Estimates, from a fitted model

# ML-estimated bulk modulus K [GPa]; ML-estimated average volume per atom [Å³]
Re2Ge 265, 14.53
PtS1.9O0.1 49.7, 18.40
B2 LuAg 81, 22.1
La2Ga2Sb2O11 142, 13.17
TmCoS3 83, 17.94
Ba3Sc4H2O10 104, 13.30
LaMn5 70, 17.05
ZrGeTe2O8 48.3, 14.33